Crystal & Symmetry & System & Method & Remark & Result \\
\hline
germanium-antimony-selenium glass (41 at.% Ge, 10 at.% Sb and 49 at.% Se) & - & - & ML-r²SCAN+rVV10 & a learned potential made the glass & density 4.9 g/cm³ \\
Mg$_2$ZnS$_3$ & #9 & sulfur-site lanthanum & ML-r²SCAN with HSE06 band edges & further charges may be stable & transition level above valence band (0/-1) 3.4 eV \\
MnGeSe$_3$ & #2 & $\mathrm{Vac_{Mn}}$ migration, ion charge: 2, path: the easiest & ML-HSE06 on a learned potential's paths & - & migration barrier 0.8 eV \\
Ba2LaTa3Bi8O23 & Ama2 & - & ML-DFT-HSE06 & - & predicted band gap 3.1 eV \\
zinc pyroarsenate (Zn$_2$As$_2$O$_7$) & #15 & zinc-site lithium & ML-DD-RSH-CAM & further charges may be stable & transition level above valence band (0/-1) 2.4 eV \\
NaHoUTl$_4$Te$_2$Se$_4$ & #88 & - & ML-r²SCAN+rVV10 & - & shear modulus 18 GPa \\
Ba$_2$Lu(CO$_3$)$_3$F(001) & #60 & from the bulk band edges & ML-DFT-r2SCAN & - & ionization potential 5.8 eV \\
phosphorus (P) & #166 & Zn at infinite dilution & ML-r²SCAN+rVV10 & - & heat of solution from its element 0.5 eV \\
Ge2P2S6 & P21/c & Ge vacancy, in the growth that favours it most & ML-r²SCAN+rVV10 with HSE06 band edges & further charges may be stable & formation energy with Fermi level in mid gap 0.1 eV \\
bcc titanium & - & $\mathrm{Vac_{Ti}}$ migration, path: the easiest & ML-r²SCAN on a learned potential's paths & - & migration barrier 0.3 eV \\
Cd$_4$OSe$_3$ & #215 & - & ML-DFT-r2SCAN & - & predicted band gap 0.3 eV \\
calcium hydroxide bromide (Ca(OH)Br) & #62 & - & ML-DFT-HSE06 & - & electronic permittivity 2.9 \\